Approximate values: calculated results with some random noise added.

In the approximate r2SCAN description of migration of the Fe interstitial in zinc-blende cadmium telluride (doubly positive, unpaired electrons: 4) (remark: The search reached its limit of time before it had tried every likely hop, so a lower path is likelier than usual), the 3D migration barrier is about 0.7 eV.
Applied to Mo migration by the interstitial mechanism in In2O3 (Ia-3, bixbyite, charge +6) (remark: r2SCAN's barrier changed by -0.56 eV from the smaller supercell to the larger, so it may not be converged in the cell's size; In r2SCAN another form that isn't compact lies up to 0.7 eV below the one that the barrier counts from; The lowest form's or the saddle's largest moves, in the smaller cell and then in HSE06, add up to over 0.8 Å, so HSE06's value is less sure), approximate HSE06 gives the 3D migration barrier as about 2.20 eV.
For reference, the approximate r2SCAN 3D migration barrier for vacancy-mediated vanadium diffusion on the Zr sublattice in rock-salt zirconium nitride (remark: The lowest form has the vacancy as far from the guest as the definition allows, so they may repel, and be kept together only by the definition) is 4.31 eV.
Q: What is the approximate r2SCAN migration barrier in the (0 0 1) plane for migration of the Co interstitial in bulk 2H-tungsten disulfide (net charge 0, unpaired electrons: 1)? A: about 0.92 eV.
Modelling migration of the Zn interstitial in bixbyite scandium oxide (net charge 0) with approximate r2SCAN, one finds that the 3D migration barrier is 1.0 eV.
The approximate r2SCAN prediction for the 3D migration barrier of diffusion of the In$_{\mathrm{Ni}}$-V$_{\mathrm{Ni}}$ complex in fcc nickel is 1.67 eV.
Question: For migration of the Cl interstitial in wurtzite gallium nitride (singly positive), what is the 3D migration barrier in approximate r2SCAN? Answer: 1.2 eV.
What does approximate HSE06 give for the 3D migration barrier of migration of the Ca interstitial in diamond-cubic germanium (doubly positive)? about 1.29 eV.
Within the approximate r2SCAN approximation, the 3D migration barrier for migration of the Ru interstitial in garnet YAG (net charge +4, unpaired electrons: 2) (remark: In r2SCAN a form with the displaced host atom further from the guest, or the host further rearranged, lies up to 0.2 eV below the lowest compact form) takes the value about 1.15 eV.
In approximate HSE06, the 3D migration barrier associated with migration of the Ca interstitial in diamond-cubic germanium (doubly positive) is about 1.31 eV.
The entry for migration of the P interstitial in bixbyite yttrium oxide (net charge +5) (remark: r2SCAN's barrier changed by -0.50 eV from the smaller supercell to the larger, so it may not be converged in the cell's size) records the approximate r2SCAN 3D migration barrier as about 2.36 eV.
Here the 3D migration barrier for Mo migration by the vacancy mechanism in CoSi2 (Fm-3m, fluorite-type, on Co's site, paired with a vacancy of Co) is given by approximate r2SCAN as 2.73 eV.
The 3D migration barrier for migration of the Sb interstitial in diamond-cubic carbon (net charge 0, unpaired electrons: 1), according to approximate HSE06, is about 6.18 eV.
With the approximate r2SCAN functional, the 3D migration barrier for migration of the N interstitial in fluorite-type calcium fluoride (singly positive, unpaired electrons: 2) works out to 0.22 eV.
Entry for migration of the Sn interstitial in zinc-blende ZnTe (doubly positive): approximate r2SCAN 3D migration barrier = about 1.2 eV.
If you need the 3D migration barrier for diffusion of the Sb$_{\mathrm{As}}$-V$_{\mathrm{As}}$ complex in zinc-blende aluminum arsenide (singly positive) (remark: The lowest form's or the saddle's largest moves, in the smaller cell and then in HSE06, add up to over 0.8 Å, so HSE06's value is less sure), approximate r2SCAN gives 2.75 eV.
For reference, the approximate HSE06 migration barrier in the (0 0 1) plane for migration of the Ni interstitial in rhombohedral yttrium oxyfluoride (doubly positive, unpaired electrons: 2) (remark: In r2SCAN the search met a form with two or more host atoms on other elements' sites, 2.5 eV under the path's top) is 2.70 eV.
For migration of the As interstitial in rhombohedral lithium tantalate (net charge +5) (remark: The lowest form's or the saddle's largest moves, in the smaller cell and then in HSE06, add up to over 0.8 Å, so HSE06's value is less sure), the approximate HSE06 3D migration barrier is about 2.7 eV.
